ML-r2SCAN+rVV10 predicts that SrAsSe3 in P21/c has an electron effective mass m* of 1.41 m_0. ML-DFT-r2SCAN predicts that glassy Si21.7La13.9O64.3 (remark: a learned potential made the glass) has an estimated band gap including tail states of 4.57 eV. ML-DFT-r2SCAN gives melt-quenched amorphous FeZrSi (atomic ratio Fe:Zr:Si = 67:14:19) (remark: a learned potential made the glass) an energy of formation from the elements of -0.13 eV per atom. an ML model of a dielectric-dependent hybrid+SOC gives PbZrxHf1−xO3 (x = 0.5)/LaGaxSc1−xO3 (x = 0.5) grown on KTa0.75Nb0.25O3(001) (remark: this method failed a lab check) a VBO (PbZr0.5Hf0.5O3 relative to LaGa0.5Sc0.5O3) of 0.78 eV.